Machine-learning estimates, not calculations

orthorhombic Zr3AlN (001) on top of X1-La2SiO5 (100)
functional: surrogate r2SCAN+rVV10
remark: this method failed a lab check: work of separation
separation work: 1.39 J m-2

rhombohedral CuRhO2 (01-12) on top of cubic lithium sulfide (110)
functional: surrogate r2SCAN+rVV10
separation work: 0.99 J m-2

fcc actinium (100) on top of tetragonal InGaAs2 (112) [zincblende (110)]
functional: surrogate r2SCAN+rVV10
remark: this method failed a lab check: work of separation
separation work: 1.73 J m-2

cubic lead selenide (100) on top of rock-salt magnesium oxide (100)
functional: surrogate r2SCAN+rVV10
separation work: 0.44 J m-2